Estimates, from a fitted model

Columns: ML-estimated Debye θ [K]; ML-estimated volume per atom [Å^3]
PdGdSi [Pnma, no. 62] = 271 18.92
Eu2BaAs2 = 208 32.7
VOsAlSi [F-43m, no. 216] = 410 13.52
Ba0.92Ni4Sb5.13Sn6.87 = 264 22.9
Ti2AlC0.66N0.34 [P63/mmc] = 714 13.55
Cd0.7Mg0.3 = 217 21.3
H9C2Br11O8 = 160 18.11
Zn2TeO = 253 18.86
YBRh4 = 377 14.76
nickel rhodite = 367 10.78
S0.8Te0.2 = 175 25.9
NbNiP = 465 12.97
Se3SnW3 [P6_3/m, no. 176] = 188 21.7
Co2BaSi9 = 511 16.01
MgVSi = 508 15.75
LiI0.5Br0.5 = 213 24.6
Re2ErSiB [Cmcm, no. 63] = 347 14.92
WSe1.98S0.02 = 232 20.2
RhHg5Sm = 155 21.9
HfCs2TeO6 = 393 15.41
Nd0.8Y0.2 = 167 33.5
Ta2BaO10 = 258 15.03
RbSi2GdH2O7 [P2_1, no. 4] = 375 13.19
FeZr6Ti2HO18 = 535 11.23